Surrogate-model predictions

Crystal	Symmetry	Case	Theory	Remark	Result
2H-WS2	P63/mmc	K_W-Sc_W pair	ML-estimated HSE06	shallow levels aren't counted	distance of the +1/0 level below the conduction band 1.47 eV
zircon, ZrSiO4	-	single Cu interstitial in the first coordination shell of substitutional Ag on the Si site	surrogate HSE06	shallow levels aren't counted	transition level below conduction band (+2/+1) 5.82 eV
monoclinic Ga2O3	-	Mg on Ga's site next to W on Ga's site	estimated HSE06	shallow levels aren't counted	+2/+1 transition level relative to the CBM (downward) 1.99 eV
α-SnO	P4/nmm	substitutional Na on the Sn sublattice paired with Sr replacing a Sn atom	ML-predicted HSE06	shallow levels aren't counted	CBM-referenced depth of ε(0/-1) 0.45 eV